Estimates for ideal, clean interfaces

| Formula | Theory | Remark | Work of separation W_sep [J/m²] |
|---|---|---|---|
| PtCoO₂(0001)/HfSi(001) | ML-predicted r²SCAN+rVV10 | - | 5.4 |
| P6/mmm LaGa2(10-11) on I-42d ZnSnP2(101) | ML-predicted r²SCAN+rVV10 | this method failed a lab check: work of separation | 1.45 |
| Pt(110)/GaPO₄(101̄2) | ML-predicted r²SCAN+rVV10 | this method failed a lab check: work of separation | 1.47 |
| FePt(001)/In₄Te₃(010) | ML-predicted r²SCAN+rVV10 | this method failed a lab check: work of separation | 1.68 |
| Ni₃Sn₄(100)/NiAl(111) | ML-predicted r²SCAN+rVV10 | - | 3.36 |
| VNi₃(001)/Ba₃As₁₄(010) | ML-predicted r²SCAN+rVV10 | this method failed a lab check: work of separation | 2.71 |
| Pnma SrIn2O4(100) on R-3m YOF(0001) | ML-predicted r²SCAN+rVV10 | - | 0.69 |
| rhombohedral CuAlO₂(011̄2)/MgO(100) | ML-predicted r²SCAN+rVV10 | - | 1.74 |
| NiTiO₃(0001)/BaF₂(111) | ML-predicted r²SCAN+rVV10 | - | 0.92 |
| TaSb₂(101̄)/hexagonal C(0001) | ML-predicted r²SCAN+rVV10 | - | 0.33 |
| Os(0001) on TiO2-ended SrTiO3(001) (cubic perovskite structure) | ML-predicted r²SCAN+rVV10 | this method failed a lab check: a work of adhesion's change between two substrates | 1.71 |
| LaSeF(0001)/CdAs₂(100) | ML-predicted r²SCAN+rVV10 | - | 0.47 |
| Mg(0001)/NdScO₃(001) | ML-predicted r²SCAN+rVV10 | this method failed a lab check: work of separation | 1.06 |
| TaON(100)/CaO₂(001) | ML-predicted r²SCAN+rVV10 | - | 0.98 |
| Pt(111)/Fe₂B(211) | ML-predicted r²SCAN+rVV10 | - | 4.78 |
| Mo₂B(101)/ZrSi₂(001) | ML-predicted r²SCAN+rVV10 | - | 3.97 |
| Im-3m Mo(100) on P4/nmm ZrS(001) | ML-predicted r²SCAN+rVV10 | - | 2.57 |
| Pn-3m Ag2O(110) on Pm-3m LaAlO3(110) | ML-predicted r²SCAN+rVV10 | - | 1.12 |
| MnO₂(110)/Sr₂TiO₄(110) | ML-predicted r²SCAN+rVV10 | - | 2.16 |
| P213 RuSi(100) on P63mc GaN(10-10) | ML-predicted r²SCAN+rVV10 | - | 2.11 |
| Mo₅Si₃(100)/Ni₃Ge(100) | ML-predicted r²SCAN+rVV10 | - | 5.45 |
| cubic C(111)/BaZrO₃(100) | ML-predicted r²SCAN+rVV10 | - | 1.27 |
| Sn(100) on ZrO2(100) (polar orthorhombic hafnia structure) | ML-predicted r²SCAN+rVV10 | this method failed a lab check: a work of adhesion's change between two substrates | 0.48 |
| YZn(110)/InGaSb₂(112) [zincblende (110)] | ML-predicted r²SCAN+rVV10 | this method failed a lab check: work of separation | 1.75 |
| Be(0001)/Li(110) | ML-predicted r²SCAN+rVV10 | - | 2.02 |
| Mo₅Si₃(100)/SnO₂(100) | ML-predicted r²SCAN+rVV10 | this method failed a lab check: work of separation | 2.92 |
| Ce(111) on TaSi2(11−21) (C40 structure) | ML-predicted r²SCAN+rVV10 | this method has passed no lab check, and failed one on pairs that react | 3.06 |
| Li₂CeP₂(0001)/rhombohedral Al₂O₃(112̄3) | ML-predicted r²SCAN+rVV10 | - | 1.56 |
| tetragonal GeO₂(101)/BeO(101̄0) | ML-predicted r²SCAN+rVV10 | - | 1.7 |
| Cu(110)/HfS₃(001) | ML-predicted r²SCAN+rVV10 | this method failed a lab check: work of separation | 1.41 |
| Fm-3m Li2O(111) on F-43m GaAs(110) | ML-predicted r²SCAN+rVV10 | - | 0.3 |
| Ti₃B₄(001)/IrO₂(100) | ML-predicted r²SCAN+rVV10 | - | 5.5 |